Estimated by a model fitted to DFT

diamond, nearest-neighbor pair of interstitial Na and a Cr atom at an interstitial site / estimated HSE06 / fixed-charge binding energy (q = 0): 2.46 eV
monoclinic HfO2, Sn occupying one Hf site next to an extra Fe atom between lattice sites / estimated HSE06 / stabilization energy of the pair in Sn_Hf(0) + Fe_i(+4) → Sn_Hf–Fe_i(+4): 0.23 eV
β-Ga2O3 in C2/m, Ta on Ga's site next to interstitial Ga / ML-HSE06 / binding energy (attraction positive) for Ta_Ga(0) + Ga_i(+1) → Ta_Ga–Ga_i(+1): 0.69 eV
wurtzite GaN, nearest-neighbour pair of a single Y atom replacing Ga and As on the N sublattice / estimated HSE06 / complex binding energy, As_N(+1) + Y_Ga(0) + h⁺ → As_N–Y_Ga(+2): -0.04 eV
bulk 2H-MoS2, N occupying one S site and Al substituting for Mo side by side / estimated HSE06 / association energy for Al_Mo(-2) + N_S(-1) → Al_Mo–N_S(-3): -0.59 eV
zinc-blende SiGe, Fe on Si's site next to interstitial H, an ordered alloy / ML-HSE06 / binding energy (attraction positive) for Fe_Si(0) + H_i(+1) → Fe_Si–H_i(+1): 0.5 eV
wurtzite AlN in P63mc, P on the Al sublattice adjacent to the Mn-on-Al substitution / ML-estimated HSE06 / stabilization energy of the pair in Mn_Al(0) + P_Al(+2) → Mn_Al–P_Al(+2): 0.23 eV
silicon, Te-on-Si substitution next to an extra Cr atom between lattice sites / ML-predicted HSE06 / complex binding energy, Te_Si(+1) + Cr_i(+1) → Te_Si–Cr_i(+2): 0.17 eV
α-Al2O3, C on O's site next to Cu on Al's site / estimated HSE06 / association energy for C_O(-1) + Cu_Al(-2) → C_O–Cu_Al(-3): -0.63 eV
4H-SiC in P6$_{3}$mc, #186, Zn incorporated on the C sublattice paired with vanadium incorporated on the Si sublattice / ML-estimated HSE06 / complex binding energy (positive if bound) for $\mathrm{vanadium_{Si}}^{+}$ + $\mathrm{Zn_{C}}^{+}$ -> ($\mathrm{vanadium_{Si}}$–$\mathrm{Zn_{C}}$)$^{2+}$: 0.82 eV
InGaZnO4 in P2/m, single As atom replacing O directly beside substitutional P on the In site, an ordered alloy / ML-HSE06 / charge-neutral pair binding energy: 2.24 eV
3C-GaP, nearest-neighbour configuration of In on the Ga sublattice and Zn at a site normally held by Ga / ML-predicted HSE06 / binding energy (positive if they attract) (between neutral defects): 0.01 eV
bixbyite In2O3 in Ia-3, nearest-neighbour configuration of F occupying one O site and one Si atom in place of a host O atom / ML-predicted HSE06 / binding energy (positive if they attract) (F_O(+1) + Si_O(+2) → F_O–Si_O(+3)): -0.23 eV
h-BN in P63/mmc, nearest-neighbor pair of W substituting for B and a S atom occupying a N site / ML-HSE06 / binding energy (positive if they attract) (S_N(+1) + W_B(-1) → S_N–W_B(0)): 2.68 eV
zinc-blende InP, Fe_i interstitial next to an extra, interstitial K atom / ML-HSE06 / complex binding energy, Fe_i(0) + K_i(+1) → Fe_i–K_i(+1): 0.16 eV